## a-GeAsSe (atomic ratio Ge:As:Se = 48:18:34)
an ML model of a learned potential results
mass density ρm: 4.71 g/cm3